1L-phosphorene on a PtTe2 electrode was studied in ML-r2SCAN+rVV10 with HSE06 band edges (remark: this method failed a lab check), where its n-type Schottky barrier equals 0.53 eV.
Within ML-r²SCAN, Al and Nb on each other's sites in Nb3Mo2Al18 (Fd-3m) (charge: 0) is found to have a site-exchange energy for two neighboring atoms of 1.79 eV.
Within ML-r²SCAN, a neutral Si vacancy in TaSi2N4 (R3m) (Si-rich) is found to have an E_form of 3.35 eV.
Within ML-r²SCAN, amorphous Al54Si37Hf9 oxynitride with 50% N (remark: a learned potential made the glass) is found to have an ε(0) of 9.8.
Within ML-r²SCAN, a (10-10) slab of Na6CoTe4 (P63mc) (from the bulk band edges) is found to have a valence band maximum below the vacuum level of 3.68 eV.
Within ML-r²SCAN, KRa3C5Ta3O21 (Cmc21) is found to have an isotopically pure average lattice thermal conductivity at room temperature (r2SCAN, BTE) of 0.78 W/m·K.
a-SiLaAlOx (Si:La:Al = 83:11:6) was studied in ML-r²SCAN (remark: a learned potential made the glass), where its ε(0) equals 5.64.
Within ML-DD-RSH-CAM, an Y substitutional on Ba (YBa) in BaAuSF (Cmme) (remark: further charges may be stable) is found to have a donor level (+1/0) above Ev of 2.52 eV.
Within ML-r2SCAN+rVV10 with HSE06 band edges, an O substitutional on Se (OSe) in AgIn5Se8 (P-42m) (remark: further charges may be stable) is found to have a donor level (+1/0) above Ev of 0.08 eV.
Within ML-r²SCAN, a-LaSiTaOx (La:Si:Ta = 41:35:24) (remark: a learned potential made the glass) is found to have a predicted bandgap with tail states of 4.21 eV.
Within ML-r2SCAN+rVV10, a-Ga–As–S (15 at.% Ga, 18 at.% As and 67 at.% S) (remark: a learned potential made the glass) is found to have a density ρ of 2.95 g/cm^3.
CaRb2S2 (I41/amd) was studied in ML-r²SCAN, where its predicted VBM–CBM gap equals 2.98 eV.
Within ML-r²SCAN, amorphous W44Pt34Zr22 oxide (remark: a learned potential made the glass) is found to have an ε(0) of 12.9.
A vacancy on the N sublattice (VN) in Na3ScN2 (P21/c) was studied in ML-HSE06 (remark: further charges may be stable), where its donor level (+1/0) above Ev equals 2.22 eV.
FePO4 (P21/c) was studied in ML-r2SCAN+U and HSE06, where its static dielectric constant κ equals 7.6.
LaAlP2 (C2/c) was studied in ML-HSE06, where its high-frequency dielectric constant ε∞ equals 9.9.
Within ML-r2SCAN+U, ZrAsO4·H2O (C2/c) is found to have a bulk modulus B of 77 GPa.
the In0.5625Al0.4375As/In0.3125Al0.6875As heterojunction, coherently strained to (001)-oriented InP was studied in ML-HSE06 with spin–orbit coupling (remark: this method failed a lab check), where its ΔEv (In0.5625Al0.4375As relative to In0.3125Al0.6875As) equals 0.06 eV.
BeTe(110) covered by Tb was studied in ML-r²SCAN, where its interfacial energy γ equals -1.88 J/m2.
the In0.1875Al0.8125As0.6875P0.3125/Al0.75Ga0.25As heterojunction, coherently strained to (001)-oriented GaAs was studied in ML-HSE06 with spin–orbit coupling (remark: this method failed a lab check), where its ΔEc (Al0.75Ga0.25As relative to In0.1875Al0.8125As0.6875P0.3125) equals 0.13 eV.
Within ML-HSE06 with spin–orbit coupling, the InAs0.125P0.875/In0.625Al0.375P heterojunction, coherently strained to (110)-oriented Ge (remark: this method failed a lab check) is found to have a ΔEv (InAs0.125P0.875 relative to In0.625Al0.375P) of 0.45 eV.
BeCo3Si8Pb8S28 (P-1) was studied in ML-r²SCAN (remark: without LO-TO splitting), where its highest Γ-point phonon frequency equals 633 cm⁻¹.
Within ML-r2SCAN+rVV10, a-Ge–P–S (24 at.% Ge, 42 at.% P and 34 at.% S) (remark: a learned potential made the glass) is found to have a density ρ of 2.92 g/cm^3.
LiNbO3 (R-3c) was studied in ML-r²SCAN, where its isotopically pure average lattice thermal conductivity at room temperature (r2SCAN, BTE) equals 4.9 W/m·K.